Estimates, from a fitted model

# ML-estimated atomic volume Ω [Å³ per atom]; ML-estimated modulus of elasticity [GPa]; ML-estimated melting point [K]; ML-estimated highest Γ-point phonon frequency [cm⁻¹]; ML-estimated thermal conductivity κ [W/m·K]
Y2B6H6O15 = 9.1, 105, 956, 2884, 2.6
H2HgBr2O = 19.0, 20.8, 446, 2023, 0.61
Na3CdAs0.5Sb0.5Se4 = 26, 30.3, 888, 266, 0.54
C15H4Mn2O6S2 = 13.4, 27.2, 722, 2954, 3.1
CaNb2O9Sr3 = 13.9, 177, 2270, 825, 2.1
LaNd3GaO7 = 14.6, 156, 2087, 649, 1.9